Estimated by a model fitted to DFT

With ML-HSE06, we obtain for silicon at an oxygen site beside silver on the zirconium site in zircon, ZrSiO4 a binding energy (positive if they attract) (between neutral defects) of 8.24 eV.
With ML-estimated HSE06, we obtain for Ta on the Zn site beside substitutional B on the Zn sublattice in wurtzite ZnO a binding energy (positive if they attract) (B_Zn(+1) + Ta_Zn(+1) → B_Zn–Ta_Zn(+2)) of -0.18 eV.
With estimated HSE06, we obtain for the nearest-neighbour pair of one O atom in place of a host Hf atom and Ba substituting for Hf in Hf0.5Zr0.5O2 in hafnia's polar orthorhombic form, with Hf and Zr in alternate (001) planes a stabilization energy of the pair in Ba_Hf(0) + O_Hf(0) → Ba_Hf–O_Hf(0) of 1.99 eV.
Calculations on Ba on Mo's site next to P on S's site in 2H-MoS2 with ML-predicted HSE06 yield a binding energy (positive if they attract) (Ba_Mo(0) + P_S(-1) + 2 h⁺ → Ba_Mo–P_S(+1)) of 1.31 eV.
With ML-estimated HSE06, we obtain for a complex of an As atom occupying a Si site and a Sn atom occupying a Si site in Si2N2O (Cmc21) a binding energy of the pair in charge state -3 of -0.62 eV.
With ML-HSE06, we obtain for P on Si's site next to Ti on C's site in 4H-SiC a binding energy with pair and constituents neutral of 1.51 eV.
Calculations on the Co interstitial adjacent to B substituting for Ge in diamond-cubic Ge (Fd-3m) with ML-HSE06 yield a binding energy of the 0 complex of 0.39 eV.
With ML-estimated HSE06, we obtain for Be occupying one Ga site and the H_i defect on neighbouring sites in zinc-blende GaAs a binding energy (positive if they attract) (Be_Ga(-1) + H_i(+1) → Be_Ga–H_i(0)) of 0.74 eV.
Calculations on interstitial Cu next to interstitial O in ferroelectric orthorhombic HfO2 with estimated HSE06 yield a binding energy (positive if they attract) (between neutral defects) of 3.89 eV.
With ML-estimated HSE06, we obtain for La on Ga's site next to interstitial O in β-Ga2O3 a fixed-charge binding energy for La_Ga(+1) + O_i(+1) → La_Ga–O_i(+2) of 0.54 eV.
Calculations on an empty B lattice site directly beside K at a site normally held by B in cubic BAs (F-43m) with ML-HSE06 yield a pair binding energy (K_B(0) + v_B(-1) → K_B–v_B(-1)) of 2.19 eV.
With ML-HSE06, we obtain for the nearest-neighbour configuration of B at a site normally held by Si and a single S atom replacing Si in SiGe, ordered as zinc blende (the real alloy is random) a binding energy for B_Si(-1) + S_Si(0) → B_Si–S_Si(-1) of 0.12 eV.
Calculations on a nearest-neighbor pair of interstitial K and N replacing an O atom in hexagonal La2O3 (P-3m1) with estimated HSE06 yield an energy gain upon N_O(+2) + K_i(+1) → N_O–K_i(+3) of -0.15 eV.
Calculations on the Na_Zn-Se_i pair in zinc-blende ZnSe with ML-estimated HSE06 yield a pair binding energy for a Fermi level at the valence band's top of 1.25 eV.
With estimated HSE06, we obtain for the Ge-on-Zr substitution as a nearest neighbour of the W_Zr substitutional defect in monoclinic ZrO2 a binding energy at E_F = the conduction band's bottom of -0.25 eV.
Calculations on W replacing a Ga atom paired with the Ga vacancy in wurtzite GaN (P63mc) with estimated HSE06 yield a defect-pair binding energy for W_Ga(+2) + v_Ga(-2) → W_Ga–v_Ga(0) of 3.56 eV.
Calculations on Cu on Si's site next to Sc on Si's site in α-quartz SiO2 with ML-estimated HSE06 yield a stabilization energy of the pair in Cu_Si(-3) + Sc_Si(-1) → Cu_Si–Sc_Si(-4) of -1.9 eV.
Calculations on Ti at a site normally held by Al next to the Co interstitial in α-Al2O3 with ML-HSE06 yield a binding energy of the 0 complex of 1.34 eV.
With ML-estimated HSE06, we obtain for a vacant aluminum site beside a vacant aluminum site in rhombohedral LaAlO3 a binding energy of the complex formed via v_Al(-3) + v_Al(0) → v_Al–v_Al(-3) of 0.49 eV.
Calculations on the Ta_B-H_i complex in cubic BN with surrogate HSE06 yield a binding energy (positive if they attract) (Ta_B(+1) + H_i(-1) → Ta_B–H_i(0)) of 2.7 eV.
With surrogate HSE06, we obtain for one Ca atom in place of a host Al atom adjacent to an interstitial Co atom in wurtzite AlN a binding energy in the neutral charge state of 4.46 eV.
Calculations on the Co_i defect as a nearest neighbour of B substituting for Zn in crystalline InGaZnO4, with Ga and Zn ordered in rows with ML-HSE06 yield a binding energy at E_F = the valence band's top of -0.18 eV.
With ML-estimated HSE06, we obtain for iron on the germanium site paired with a gallium atom occupying a germanium site in α-quartz GeO2 (P3121) a fixed-charge binding energy for Fe_Ge(+1) + Ga_Ge(0) → Fe_Ge–Ga_Ge(+1) of 0.83 eV.
Calculations on Pd on Si's site next to interstitial Mn in diamond cubic Si (Fd-3m) with ML-predicted HSE06 yield a complex binding energy for total charge -1 of 1.43 eV.